Machine-learning estimates, not calculations

Task: estimate the ML-hybrid DFT (HSE06) result for the C_O–N_i complex in beta-Ga2O3.
Answer: binding energy Eb (positive = bound) for Fermi level at the host's own trapped hole's level -1.92 eV

Task: estimate the ML-predicted hybrid DFT (HSE06) result for Hf hopping between interstitial positions in 3C-SiC (q=0).
Answer: migration barrier 1.76 eV